compound & symmetry & system & method & remark & IP [eV] \\
\hline
boron phosphide (BP) & P-62c & (0001) surface plane & ML-r2SCAN+rVV10 & - & 5.44 \\
NaLiRaCO$_4$ & I-4 & (110) surface plane & ML-r2SCAN+rVV10 & - & 4.13 \\
InTa$_3$N$_6$ & C2/m & (100) surface plane & ML-r2SCAN & - & 5.31 \\
Ca2Mg2CuAs3 & P63/mmc & (0001) surface & ML-r2SCAN+rVV10 & - & 3.01 \\
Sr$_2$SnSe$_4$ & Ama2 & (110) surface plane & ML-r2SCAN & - & 6.29 \\
wolframite-type gallium niobate & - & (11-1) surface plane & ML-r2SCAN & - & 7.63 \\
Cs$_2$PbCd$_2$Te$_4$ & C2/m & (20-1) surface plane & ML-r2SCAN+rVV10 & - & 3.71 \\
CsMnTe$_2$ & C2/m & (131) surface plane & ML-r2SCAN+rVV10 & - & 4.04 \\
AlW3Te6 & Imm2 & (051) surface & ML-r2SCAN & - & 4.72 \\
BiSi$_7$O$_{16}$ & Immm & (010) surface plane & ML-r2SCAN & - & 7.31 \\
Sr$_9$Al$_7$In$_3$N$_{16}$ & C2/c & (20-1) surface plane & ML-r2SCAN & - & 2.99 \\
MgReCN & P6$_3$mc & (10-10) surface plane & ML-r2SCAN+rVV10 & - & 3.87 \\
CaB$_2$S$_4$ & Pnma & (001) surface plane & ML-r2SCAN & - & 6.33 \\
InTbTe$_4$ & P4/nbm & (001) surface plane & ML-r2SCAN & 4f levels left out & 4.87 \\
BeInAlSiS6 & P31 & (2-1-11) surface & ML-r2SCAN & - & 6.34 \\
RbPO$_2$NH & R-3 & (8-3-52) surface plane & ML-r2SCAN & - & 5.44 \\
Ca$_4$GeS$_3$O$_{16}$ & R-3 & (02-21) surface plane & ML-r2SCAN & - & 7.08 \\
NaTaWS4 (010) & #59 & - & ML-r2SCAN+rVV10 & - & 2.17 \\
HgReCl6 & R-3 & (01-12) surface & ML-r2SCAN+rVV10 & - & 6.94 \\
GaSbO4 & Pna21 & (110) surface & ML-r2SCAN+rVV10 & - & 7.76 \\
silicon dioxide (SiO$_2$) & Cmcm & (130) surface plane & ML-r2SCAN & - & 7.79 \\
BiVO3 & R3c & (11-23) surface & ML-r2SCAN & - & 4.13 \\
CaHf$_2$O$_5$ & Cmcm & (110) surface plane & ML-r2SCAN & - & 6.14 \\
CdZn$_2$Te$_3$ & Imm2 & (121) surface plane & ML-r2SCAN & - & 5.46 \\
MgY$_{16}$Ge$_7$Se$_{32}$ & P-43m & (100) surface plane & ML-r2SCAN & - & 4.59 \\
Ni2Mo3O8 & P63mc & (0001) surface & ML-r2SCAN+U & - & 5.35 \\
LuAlO3 & Pna21 & (210) surface & ML-r2SCAN & - & 6.20 \\
Sc$_2$AlSb$_3$S$_{12}$ & P-3m1 & (01-12) surface plane & ML-r2SCAN & - & 6.26 \\
SiBCP & Pmm2 & (010) surface plane & ML-r2SCAN+rVV10 & - & 5.23 \\
KSbTe2 & Fd-3m & (100) surface & ML-r2SCAN & - & 4.47 \\
Hg4CdTe5 & C2 & (100) surface & ML-r2SCAN & - & 5.18 \\
Cs8Ge5O14 & R-3c & (01-12) surface & ML-r2SCAN & - & 4.00 \\